Estimated by a model fitted to DFT

SiC, Na_C–V_C complex carrying total charge +1, 4H; estimated r2SCAN; energy barrier for diffusion (excluding formation): 4.36 eV
fluorite CaF2, vacancy-mediated As_Ca (V_Ca partner), q = +1; ML-predicted r2SCAN; hopping barrier for long-range diffusion: 2.39 eV